Values estimated by a neural network for materials that may not exist

At the ML-r2SCAN level, Co6 Hf3 Mn1 Pd4 Pt2 in P63/mmc, #194 shows a plasma energy ħω_p of 2.83 eV.

At the ML-r2SCAN with HSE06 band edges level, Ca_{P} in ordered GaAs0.25P0.75 in P-43m, #215 (remark: further charges may be stable) shows a charge-state transition level (-/0) referenced to the VBM of 0.62 eV.

According to ML-r2SCAN, O3 P1 Sr1 in P-3m1, #164 has an E_form of -2.80 eV per atom.

At the ML model of a dielectric-dependent hybrid + SOC level, the strontium titanate–strontium germanate heterointerface, strained to Sr0.5Pb0.5Hf0.75Sn0.25O3 (001) (remark: this method failed a lab check) shows a VBO (first layer − the second layer) of 0.11 eV.

At the ML-r2SCAN+rVV10 level, Sn4S3 in Pnma shows a bulk elastic modulus of 27.1 GPa.

At the ML-HSE06 + SOC level, In0.5Ga0.5P/Al0.25Ga0.75As0.8125Sb0.1875 on GaAs(110) (remark: this method failed a lab check) shows a VBO (first layer − the second layer) of -0.66 eV.

According to ML-r2SCAN, the (100) surface plane of Hg4 O9 Sr1 in Cmc21, #36 has a specific surface energy of 0.34 J/m2.

According to ML-HSE06, Ba2 Pt1 Se12 in P213, #198 has an estimated Eg of 1.84 eV.